| Crystal | Symmetry | System | Functional | Result |
|---|---|---|---|---|
| Ce<sub>2</sub>N<sub>2</sub>Se | P-3m1 | calculated at 300 K | ML-r2SCAN | lattice contribution to thermal conductivity in the isotopically pure limit 13.7 W/m-K |
| CuSc4O7 | C2/c | - | ML-r2SCAN | Tr(κ<sub>L</sub>)/3 of the isotopically pure material at 300 K (BTE, r2SCAN functional) 4.9 W/m-K |
| SrCuScS3 | Cmcm | - | ML-r2SCAN | Tr(κ<sub>L</sub>)/3 of the isotopically pure material at 300 K (BTE, r2SCAN functional) 2.91 W/m-K |
| HgBaTe<sub>2</sub> | I-42d | calculated at 300 K | ML-r2SCAN+rVV10 | lattice contribution to thermal conductivity in the isotopically pure limit 0.298 W/m-K |
| CdCuSiS<sub>3</sub> | Cm | calculated at 300 K | ML-r2SCAN | lattice contribution to thermal conductivity in the isotopically pure limit 3.4 W/m-K |
| Fe<sub>4</sub>Ga<sub>6</sub>In<sub>5</sub>Sb<sub>6</sub>P<sub>9</sub> | P2<sub>1</sub> | - | ML-r2SCAN+rVV10 | Tr(κ<sub>L</sub>)/3 of the isotopically pure material at 300 K (BTE, r2SCAN functional) 9.4 W/m-K |
| Si7Bi2O24 | R-3m | - | ML-r2SCAN | Tr(κ<sub>L</sub>)/3 of the isotopically pure material at 300 K (BTE, r2SCAN functional) 3.16 W/m-K |
| Ru<sub>2</sub>V<sub>2</sub>Zr<sub>3</sub>BaO<sub>16</sub> | I-4m2 | calculated at 300 K | ML-r2SCAN | lattice contribution to thermal conductivity in the isotopically pure limit 2.73 W/m-K |
| InBiSr<sub>2</sub>Se<sub>5</sub> | Cmc2<sub>1</sub> | calculated at 300 K | ML-r2SCAN+rVV10 | lattice contribution to thermal conductivity in the isotopically pure limit 1.10 W/m-K |
| ZrF<sub>2</sub> | R-3m | temperature: 300 | ML-r2SCAN+rVV10 | Tr(κ<sub>L</sub>)/3 of the isotopically pure material at 300 K (BTE, r2SCAN functional) 27.1 W/m-K |
| Ba2Na8H3N3 | I41/a | at 300 K | ML-r2SCAN | lattice contribution to thermal conductivity in the isotopically pure limit 1.30 W/m-K |
| LiIn9AgTe12PbBr7 | Cm | temperature: 300 | ML-r2SCAN+rVV10 | Tr(κ<sub>L</sub>)/3 of the isotopically pure material at 300 K (BTE, r2SCAN functional) 0.37 W/m-K |